Task: estimate the ML-DFT-r2SCAN result for SnZn7 (Fm-3m, no. 225).
Answer: imaginary part of the interband dielectric function at 1.25 eV 20

Q: What does ML-DFT-r2SCAN give for ZnTi6Si (Pm-3, no. 200)?
A: The imaginary part of the interband dielectric function at 1.25 eV is 44.

Q: What does ML-DFT-r2SCAN give for Pd2AuLa2 (Im-3m, no. 229)?
A: The imaginary part of the interband dielectric function at 1.25 eV is 21.

Q: What does ML-DFT-r2SCAN give for Ni2RhLa6N (R3, no. 146)?
A: The imaginary part of the interband dielectric function at 1.25 eV is 27.

Task: estimate the ML-DFT-r2SCAN result for Pt4SnNi9Ga4 (C2, no. 5).
Answer: imaginary part of the interband dielectric function at 1.25 eV 39

Q: What does ML-DFT-r2SCAN give for ordered Hf0.5Zr0.5InCu2Pt8 (P-42m, no. 111)?
A: The imaginary part of the interband dielectric function at 1.25 eV is 33.

Task: estimate the ML-r2SCAN+rVV10 result for GeNb2S6 (C2/m, no. 12).
Answer: imaginary part of the interband dielectric function at 1.25 eV 6

Task: estimate the ML-DFT-r2SCAN result for Ga5ZnMo2 (Cmmm, no. 65).
Answer: imaginary part of the interband dielectric function at 1.25 eV 10

Q: What does ML-DFT-r2SCAN give for SnPt4Y3 (Pm, no. 6)?
A: The imaginary part of the interband dielectric function at 1.25 eV is 26.

Q: What does ML-DFT-r2SCAN give for ScCu5Si2Sn2Pd4 (Immm, no. 71)?
A: The imaginary part of the interband dielectric function at 1.25 eV is 29.

Task: estimate the ML-DFT-r2SCAN result for Pt10CuGaY3 (P-62m, no. 189).
Answer: imaginary part of the interband dielectric function at 1.25 eV 31

Q: What does ML-r2SCAN+rVV10 give for La4As3 (R-3m, no. 166)?
A: The imaginary part of the interband dielectric function at 1.25 eV is 9.

Task: estimate the ML-DFT-r2SCAN result for NbCr2Ru5 (Fmm2).
Answer: imaginary part of the interband dielectric function at 1.25 eV 53

Q: What does ML-DFT-r2SCAN give for Ga2MgY8 (C2/m, no. 12)?
A: The imaginary part of the interband dielectric function at 1.25 eV is 29.

Q: What does ML-DFT-r2SCAN give for Au3Ru6Os2Ta9 (P-3m1, no. 164)?
A: The imaginary part of the interband dielectric function at 1.25 eV is 33.

Q: What does ML-DFT-r2SCAN give for CaAgPt3 (Cmcm)?
A: The imaginary part of the interband dielectric function at 1.25 eV is 29.